- SrAgCuPbS₄ (space group I4̄, No. 82), (001) slab: ML-r2SCAN+rVV10 γ_surf 0.5 J m⁻²
- CsInB₂N₂ (space group P6₃/mmc, No. 194), (202̄1) slab: ML-r2SCAN meta-GGA γ_surf 0.4 J m⁻²
- TlHg₂LaSnSe₄S (space group P6₃mc, No. 186), (303̄1) slab: ML-r2SCAN meta-GGA γ_surf 0.3 J m⁻²
- La5Ge2Ni2 (space group Pbam), (010) surface: ML-r2SCAN+rVV10 γ_surf 1.0 J m⁻²
- Hf2MgPt (space group P4/mmm), (001) surface: ML-r2SCAN meta-GGA γ_surf 1.4 J m⁻²
- Y₂Ti₃Mo₅O₂₄ (space group P1, No. 1), (12̄1) slab: ML-r2SCAN meta-GGA γ_surf 0.6 J m⁻²
- Na₃Tm₂IrSe₆ (space group C2/m, No. 12), (101̄) slab: ML-r2SCAN meta-GGA γ_surf 0.5 J m⁻²
- Rb4Zn3NiS4O16F4 (space group Pc), (111) surface: ML-r2SCAN+U γ_surf 0.4 J m⁻²